Estimated by a model fitted to DFT

Q: What does estimated HSE06 give for a scandium–hydrogen defect pair (Sc_Mg–Hᵢ) in MgO (remark: shallow levels aren't counted)?
A: The transition level above valence band (+2/0) is 4.06 eV.

Q: What does surrogate HSE06 give for a gallium–fluorine defect pair (Ga_Zn–Fᵢ) in ZnO (remark: shallow levels aren't counted)?
A: The transition level above valence band (+1/0) is 0.03 eV.